# Machine-learning estimates for possibly hypothetical materials (not simulated directly)

| compound | space group | theory | double refraction at long wavelengths |
|---|---|---|---|
| Tl2YRhCl6 | R3, #146 | ML-r²SCAN+rVV10 shifted to the HSE06 gap | 0.020 |
| GaZrBr7 | Pc, #7 | ML-r²SCAN+rVV10 shifted to the HSE06 gap | 0.05 |
| C20H24F6N6O2Hf | P-1, #2 | ML-r²SCAN+rVV10 shifted to the HSE06 gap | 0.25 |
| B2ScO4F | P4/mmm, #123 | ML-r²SCAN shifted to the HSE06 gap | 0.08 |
| TcAsO2F8 | P21/c, #14 | ML-r²SCAN+rVV10 shifted to the HSE06 gap | 0.09 |
| Rb2SrPuO4 | P2/m, #10 | ML-r²SCAN shifted to the HSE06 gap | 0.12 |
| Y9InSi3S21 | R3 | ML-r²SCAN shifted to the HSE06 gap | 0.008 |
| Sn20H16Sm4O16Pr2 | P-1 | ML-r²SCAN+rVV10 shifted to the HSE06 gap | 0.20 |
| SnFeSi4O10 | P4/ncc | ML-r²SCAN+U shifted to the HSE06 gap | 0.017 |
| AgCoS2 | C2/c, #15 | ML-r²SCAN+rVV10 shifted to the HSE06 gap | 0.23 |
| CaSn(VO4)2 | C2/m | ML-r²SCAN shifted to the HSE06 gap | 0.09 |
| TlV3O6(TeO3)2 | P63 | ML-r²SCAN shifted to the HSE06 gap | 0.15 |
| LiHg2GaO2S2 | Cm, #8 | ML-r²SCAN+rVV10 shifted to the HSE06 gap | 0.25 |
| NaTlCuO3 | P21/m, #11 | ML-r²SCAN+rVV10 shifted to the HSE06 gap | 0.4 |
| CsNiRhF6 | Imma | ML-r²SCAN shifted to the HSE06 gap | 0.06 |
| K2SrV2O7 | P-1, #2 | ML-r²SCAN shifted to the HSE06 gap | 0.07 |
| Bi2CuScS5 | Cmc21, #36 | ML-r²SCAN+rVV10 shifted to the HSE06 gap | 0.14 |
| Rb7Na3UAs7Se18 | I-42d | ML-r²SCAN+rVV10 shifted to the HSE06 gap | 0.09 |
| CsK3Cd3RhCl13 | P312, #149 | ML-r²SCAN+rVV10 shifted to the HSE06 gap | 0.011 |
| BiCo2BNb2O10 | P21/m, #11 | ML-r²SCAN+U shifted to the HSE06 gap | 0.07 |
| NiMn3Cr2(AsO4)6 | P1, #1 | ML-r²SCAN+U shifted to the HSE06 gap | 0.07 |
| K3NiH5 | P4/mbm | ML-r²SCAN shifted to the HSE06 gap | 0.014 |
| CaIrSiO6 | P-31c, #163 | ML-r²SCAN shifted to the HSE06 gap | 0.4 |
| Ba2ScGaTe5 | Cmc21, #36 | ML-r²SCAN+rVV10 shifted to the HSE06 gap | 0.15 |